Surrogate-model predictions

4H-SiC, nearest-neighbour configuration of one Sn atom in place of a host C atom and an extra Be atom between lattice sites by ML-predicted HSE06 => pair binding energy for a Fermi level at mid-gap 0.78 eV
α-quartz SiO2, complex of Mg on the Si site and interstitial O by ML-predicted HSE06 => binding energy (positive if they attract) (Fermi level at mid-gap) 1.11 eV
zinc-blende ZnTe, O replacing a Te atom paired with a F_i interstitial by ML-predicted HSE06 => binding energy (positive if they attract) (O_Te(0) + F_i(-1) → O_Te–F_i(-1)) 0.42 eV
wurtzite AlN, complex of substitutional Ag on the Al sublattice and a Fe_i interstitial by ML-HSE06 => binding energy for Ag_Al(-2) + Fe_i(+1) → Ag_Al–Fe_i(-1) 1.7 eV
zinc-blende GaAs [F-43m], Cu_Ga-Ti_Ga pair by ML-predicted HSE06 => energy gain upon Cu_Ga(-2) + Ti_Ga(+1) → Cu_Ga–Ti_Ga(-1) 0.66 eV
wurtzite GaN, complex of F replacing a N atom and interstitial Li by surrogate HSE06 => binding energy (positive if they attract) (F_N(+2) + Li_i(+1) → F_N–Li_i(+3)) -1.01 eV
cubic Y2O3 [Ia-3], Hf on Y's site next to I on O's site by estimated HSE06 => Fermi-level-dependent binding energy at mid-gap 0.09 eV
rutile SnO2, N occupying one O site with a single Ba atom replacing Sn as its nearest neighbour by ML-predicted HSE06 => binding energy, neutral complex from neutral partners 1.49 eV
molybdenite (MoS2) [P63/mmc], single S vacancy next to substitutional B on the Mo site by ML-predicted HSE06 => binding energy (positive if they attract) (between neutral defects) 1.46 eV
monoclinic HfO2, beryllium interstitial next to a Li_i interstitial by ML-HSE06 => binding energy (positive if they attract) (Be_i(0) + Li_i(-1) → Be_i–Li_i(-1)) 0.79 eV
fluorite CaF2, one Mg atom in place of a host Ca atom as a nearest neighbour of the Si-on-F substitution by estimated HSE06 => binding energy for all-neutral constituents 1.05 eV
α-Al2O3, gallium atom occupying an oxygen site paired with germanium at an aluminum site by ML-predicted HSE06 => neutral binding energy 3.65 eV
hexagonal La2O3, beryllium interstitial beside nitrogen in place of one oxygen atom by surrogate HSE06 => pair binding energy (N_O(+2) + Be_i(+2) → N_O–Be_i(+4)) -0.4 eV
bixbyite Sc2O3, Ge_Sc-C_i pair by surrogate HSE06 => complex binding energy, Ge_Sc(-1) + C_i(-2) → Ge_Sc–C_i(-3) 0.72 eV
bixbyite In2O3, sulfur on the oxygen site paired with a Li_i interstitial by ML-predicted HSE06 => binding energy at E_F = mid-gap -0.41 eV
rutile TiO2, N substituting for O paired with Si at an O site by estimated HSE06 => complex binding energy for total charge +5 1.41 eV
baddeleyite (ZrO2), phosphorus replacing zirconium neighboring interstitial vanadium by ML-estimated HSE06 hybrid DFT => E_bind (> 0 is attractive) for P_Zr^{-1} + vanadium_i^{-1} → (P_Zr-vanadium_i)^{-2} 2.11 eV
hafnon, HfSiO4, Ga on Si's site next to Re on Hf's site by surrogate HSE06 => binding energy (positive if they attract) (Ga_Si(-1) + Re_Hf(+1) → Ga_Si–Re_Hf(0)) 0.56 eV
C [Fd-3m], F on C's site next to P on C's site by estimated HSE06 => binding energy (positive if they attract) (F_C(0) + P_C(+1) → F_C–P_C(+1)) 1.8 eV
tetragonal SrTiO3 [I4/mcm], extra Li atom between lattice sites adjacent to a vacancy left by a missing Sr atom by ML-predicted HSE06 => charge-conserving binding energy for v_Sr(-2) + Li_i(+1) → v_Sr–Li_i(-1) 0.81 eV
α-quartz GeO2 [P3121], N_O-Cu_i pair by estimated HSE06 => pair binding energy for a Fermi level at the host's own trapped hole's level -2.1 eV
litharge-type SnO, first-neighbour pair formed by the Mg-on-Sn substitution and a vacancy left by a missing Sn atom by ML-predicted HSE06 => binding energy (positive if they attract) (Mg_Sn(0) + v_Sn(-2) + 2 h⁺ → Mg_Sn–v_Sn(0)) 0.44 eV
β-Ga2O3 [C2/m], substitutional Be on the Ga site immediately neighbouring an interstitial C atom by surrogate HSE06 => binding energy in the neutral charge state 3.44 eV
silicon, C interstitial in the first coordination shell of one P atom in place of a host Si atom by ML-predicted HSE06 => energy gain upon P_Si(+1) + C_i(-1) + e⁻ → P_Si–C_i(-1) 1.11 eV
B4 zinc monoxide, defect pair of a S dopant on an O site and vanadium in an interstitial position by ML-estimated HSE06 => binding energy of the complex ((S(O)-vanadiumᵢ)⁺³ from S(O)⁰ + vanadiumᵢ⁺³, positive if bound) 0.09 eV
In0.5Ga0.5As, with In and Ga in alternate (001) planes (the real alloy is mostly random), nearest-neighbor pair of a V_In vacancy and La in place of one In atom by surrogate HSE06 => association energy for La_In(0) + v_In(-2) → La_In–v_In(-2) 0.28 eV
zinc-blende CdTe [F-43m], single Cu interstitial paired with the Sr-on-Cd substitution at nearest-neighbour distance by estimated HSE06 => defect-pair binding energy for Sr_Cd(0) + Cu_i(+1) → Sr_Cd–Cu_i(+1) 0.11 eV
HfZrO4 [Pc], 1NN complex of a single Ca atom replacing Hf with the Zr monovacancy, an ordered alloy by ML-HSE06 => pair binding energy (Ca_Hf(-2) + v_Zr(-2) → Ca_Hf–v_Zr(-4)) 0.08 eV
hexagonal BN, Si on B's site next to interstitial Be by ML-estimated HSE06 => energy released by the reaction Si_B(+1) + Be_i(+2) → Si_B–Be_i(+3) -1.47 eV
rock-salt MgO, one Ga atom in place of a host Mg atom immediately neighbouring a single N interstitial by ML-HSE06 => binding energy at E_F = mid-gap 0.87 eV
zinc-blende InP, Al on In's site next to Cu on In's site by ML-HSE06 => binding energy (positive if they attract) (Al_In(0) + Cu_In(0) → Al_In–Cu_In(0)) 0.05 eV
β-Si3N4, Br on the N site paired with a N vacancy by ML-predicted HSE06 => binding energy of the neutral pair 2.55 eV